Estimates, from a fitted model

Table. ML-estimated C_44 [GPa].
NaCdF3: 17.9
La₂Pt₂O₇: 75
VSi: 126
Ti3C: 70
Gd2VAsO8: 50.1
Li₀.₉₅K₀.₀₅I: 12.5
GaCuPt₆: 89
S₀.₈Rh₁.₂: 69
SrBrCl: 13.4
HoAgF₄: 22.4
LuMgF₅: 44.1
Ba₅Sb₃: 12.8
Pd₂.₃₆Pt₀.₅₉In: 76
Rh₀.₄Ni₀.₆: 134
Tb₂Re₂O₇: 87
Ca₀.₃₃Mn₀.₆₇O: 73